Estimated by a model fitted to DFT

P4/mmm NbRu(110) on P213 CoSi(100)
functional: estimated r2SCAN+rVV10
ideal work of separation: 4.52 J m⁻²

Cr₂AlC(10-10) on MgI₂(0001)
functional: estimated r2SCAN+rVV10
remark: this method failed a lab check: work of separation
ideal work of separation: 0.23 J m⁻²

AuSn₄(010) on NiGe(001)
functional: estimated r2SCAN+rVV10
ideal work of separation: 1.48 J m⁻²

NiAl(110) on TaN(10-10) [P-6m2]
functional: estimated r2SCAN+rVV10
ideal work of separation: 1.98 J m⁻²

AuZn(111) on Pd₃S(001)
functional: estimated r2SCAN+rVV10
ideal work of separation: 2.85 J m⁻²

Ba₃SnO(100) on YNi₂(100)
functional: estimated r2SCAN+rVV10
ideal work of separation: 1.88 J m⁻²

R-3m Ba3Nb2O8(01-12) on Pnma LaLuO3(001)
functional: estimated r2SCAN+rVV10
ideal work of separation: 1.4 J m⁻²

Hf(10-10) on cubic CdS(110)
functional: estimated r2SCAN+rVV10
remark: this method failed a lab check: work of separation
ideal work of separation: 2.44 J m⁻²

Tc(10-11) on TmTl(110)
functional: estimated r2SCAN+rVV10
ideal work of separation: 3.34 J m⁻²

Mo₂B(001) on TiTc(100)
functional: estimated r2SCAN+rVV10
ideal work of separation: 5.53 J m⁻²

I4/mcm Mo5Ge3(101) on Pnna SnWO4(010)
functional: estimated r2SCAN+rVV10
remark: this method failed a lab check: work of separation
ideal work of separation: 1.63 J m⁻²

YZn(110) on hexagonal MoTe₂(0001)
functional: estimated r2SCAN+rVV10
remark: this method failed a lab check: work of separation
ideal work of separation: 1.04 J m⁻²

P63/mmc Ru2B3(10-11) on Pa-3 PdAs2(100)
functional: estimated r2SCAN+rVV10
ideal work of separation: 2.43 J m⁻²

PtGe(001) on NbB(111)
functional: estimated r2SCAN+rVV10
ideal work of separation: 3.09 J m⁻²

P63/mmc Ru(0001) on P42/mnm RuO2(110)
functional: estimated r2SCAN+rVV10
ideal work of separation: 2.6 J m⁻²

hexagonal YSi₂(11-20) on Mo₃Ga(110)
functional: estimated r2SCAN+rVV10
ideal work of separation: 4.07 J m⁻²

FeSn(0001) on Ta(110)
functional: estimated r2SCAN+rVV10
ideal work of separation: 4.47 J m⁻²

I-42m Cu2HgSiTe4(001) on I-43m Li3NbO4(100)
functional: estimated r2SCAN+rVV10
ideal work of separation: 0.49 J m⁻²

NbPd₃(112) on MgB₇(011)
functional: estimated r2SCAN+rVV10
remark: this method failed a lab check: work of separation
ideal work of separation: 3.58 J m⁻²

Co(0001)–IrSi(011) interface
functional: estimated r2SCAN+rVV10
remark: this method has passed no lab check, and failed one on pairs that react
ideal work of separation: 3.52 J m⁻²

Sr(10-11) on MgTe(10-10)
functional: estimated r2SCAN+rVV10
remark: this method failed a lab check: work of separation
ideal work of separation: 0.79 J m⁻²

Sb₂Te(0001) on Ca₂PI(0001)
functional: estimated r2SCAN+rVV10
remark: this method failed a lab check: work of separation
ideal work of separation: 0.18 J m⁻²

HoS(100) on WSi₂(001)
functional: estimated r2SCAN+rVV10
ideal work of separation: 1.84 J m⁻²

tetragonal PbTiO₃(210) on CaIn₂P₂(10-10)
functional: estimated r2SCAN+rVV10
ideal work of separation: 0.71 J m⁻²